Machine-learning estimates, not calculations

| compound | theory | remark | work of separation [J/m²] |
|---|---|---|---|
| rhombohedral CuRhO$_2$(01-12)/cubic RbCl(100) interface | surrogate r²SCAN+rVV10 | - | 0.6 |
| NiAs-type RhTe(10-10)/tetragonal WSi$_2$(001) interface | surrogate r²SCAN+rVV10 | - | 1.8 |
| Pnnm CrB4(001) on P21/c MoO2(10-1) | surrogate r²SCAN+rVV10 | - | 2.9 |
| orthorhombic Pd$_7$Se$_4$(010)/antifluorite Ir$_2$P(111) interface | surrogate r²SCAN+rVV10 | - | 2.7 |
| Ti(0001) on KMgF3(110) (cubic perovskite structure) | surrogate r²SCAN+rVV10 | this method failed a lab check: a work of adhesion's change between two substrates | 1 |
| P4/nmm PbClF(001) on Pnnm FeP2(101) | surrogate r²SCAN+rVV10 | - | 0.6 |
| Heusler Co$_2$FeSi(111)/trigonal ZrTe$_2$(0001) interface | surrogate r²SCAN+rVV10 | - | 1.9 |
| tetragonal Cu$_2$ZnGeSe$_4$(101)/trigonal MgBr$_2$(0001) interface | surrogate r²SCAN+rVV10 | - | 0.2 |
| orthorhombic CaAg(010)/orthorhombic Fe$_3$C(010) interface | surrogate r²SCAN+rVV10 | - | 2.3 |
| pyrite-type PdAs$_2$(111)/cubic GaSb(111)A interface | surrogate r²SCAN+rVV10 | this method failed a lab check: work of separation | 1.5 |
| tetragonal Nb$_5$Ge$_3$(110)/hexagonal Zn(10-10) interface | surrogate r²SCAN+rVV10 | - | 3.1 |
| orthorhombic Ti$_9$Se$_2$(010)/tetragonal Zr$_9$S$_2$(001) interface | surrogate r²SCAN+rVV10 | - | 2.8 |